- Al host with Pd solute at T = 550 K: ML-DFT (r2SCAN) GB segregation free energy -0.38 eV
- B in hcp Co at 900 K: ML-DFT (r2SCAN) GB segregation free energy -1.26 eV